A fitted model's guesses for known or invented materials (not simulated directly)

| compound | space group | system | functional | remark | result |
|---|---|---|---|---|---|
| (010) Ta$_{3}$O$_{7}$F surface | Cmm2, #35 | from the bulk band edges | ML-HSE06 | - | ionization energy 8.4 eV |
| Ba$_{2}$CdTeO$_{6}$ | P6$_{3}$/mmc, #194 | - | ML-r2SCAN+rVV10 | - | shear modulus 47 GPa |
| (100) Cu$_{2}$CdSnSe$_{2}$S$_{2}$ surface | C2, #5 | - | ML-r2SCAN+rVV10 | - | ionization energy 5.1 eV |
| amorphous Fe59B20Co12Y9 | - | - | ML-r²SCAN | a learned potential made the glass | formation energy 0.0 eV/atom |
| CuB2ClSe4 | I-4 | Cl_Cu | ML-r2SCAN+rVV10 with HSE06 band edges | further charges may be stable | transition level above valence band (+1/0) 0.4 eV |
| (01$\bar{1}$8) Zr$_{2}$BeBN surface | R3m, #160 | - | ML-r²SCAN | - | work function 3.4 eV |
| non-crystalline Si–Al–Y–O–N (23.9 at.% Si, 11 at.% Al, 1.8 at.% Y, 55.7 at.% O and 7.6 at.% N) | - | - | ML-r²SCAN | a learned potential made the glass | formation energy -2.7 eV/atom |
| (0001) Ga$_{38}$As$_{33}$ surface | P31m, #157 | - | ML-r2SCAN+rVV10 | - | surface energy 0.9 J/m2 |
| La$_{8}$GaAl$_{7}$O$_{24}$ | Pm$\bar{3}$m, #221 | - | ML-r²SCAN | - | hole mass 1.6 m_e |
| non-crystalline GeAsS (atomic ratio Ge:As:S = 17:35:48) | - | - | ML-r2SCAN+D3 | a learned potential made the glass | predicted gap without tail states 1.9 eV |
| non-crystalline ZrBNH (atomic ratio Zr:B:N:H = 24:31:17:28, 1.733 g/cm3) | - | - | ML-r2SCAN+rVV10 | a learned potential made the glass | formation energy -0.7 eV/atom |
| BaY$_{4}$Si$_{5}$O$_{17}$ | P2$_{1}$/m, #11 | H interstitial defect (H$_{\mathrm{i}}$), under the most favorable growth conditions for the defect | ML-r2SCAN with HSE06 band edges | further charges may be stable | formation energy with Fermi level in mid gap 1.2 eV |